crystal & symmetry & theory & E_vac − EF [eV] \\
\hline
Co2Sc2Si2C(20-1) & No. 12 & ML-r²SCAN & 3.45 \\